These notes report only estimates from a machine-learned model of what the named methods would give, not calculations or measurements. Some random noise has been added.

ML-estimated DFT-HSE06 | the dopant-decorated vacancy Al3AsV in diamond-cubic germanium (Fd3̄m) | total binding energy (fully separated minus clustered, neutral charge states throughout) | about 2.84 eV
For reference, the ML-estimated DFT-r2SCAN interface segregation energy for one S atom in place of a host Si atom at the Si (110) face beneath a layer of LaSn3 (remark: an idealized interface) is -3.0 eV.
The segregation energy that ML-estimated DFT-r2SCAN assigns to the Cl interstitial in the interfacial region of TiAl/Si (111) (remark: an idealized interface) is -3.44 eV.
When the Sc_i defect at the buried interface of HfMo2-covered SiGe (001) (remark: an idealized interface) is treated with ML-estimated DFT-r2SCAN, the interfacial segregation energy is -3.1 eV.
For the CuAu (101)/rutile-type SnO2 (101) junction incorporating O at a dose of 8.8e14 cm^-2 (remark: not checked against measurements), we find the ML-estimated DFT-r2SCAN relaxed adhesion energy (work per area to split the interface, minimized over which surface keeps the impurity) to be 1.15 J/m^2.
The table lists the ML-estimated DFT-HSE06 binding energy Eb (neutral pair from neutral constituents, positive = bound) for a Zn interstitial adjacent to a substitutional P impurity (Znᵢ–P_Ge) in Ge as 0.6 eV.
Property: relaxed work of separation (impurity left on the energetically preferred surface); system: Ag (111) on B-terminated aluminium diboride-type TiB2 (0001) with 9.0e14 atoms/cm² of B between them (remark: not checked against measurements); ML-estimated DFT-r2SCAN value: 1.7 J/m^2.
The binding energy (positive if they attract) (between neutral defects) that ML-estimated DFT-HSE06 assigns to a vacancy–Ge defect pair (V_Sb–Ge_Ga) in zinc blende GaSb (F-43m) is about 1.3 eV.
Density functional theory with ML-estimated DFT-HSE06 puts the complex binding energy (positive means attraction) for neutral pair from neutral constituents for the C_O–N_O center in B4 zinc monoxide at about 0.2 eV.
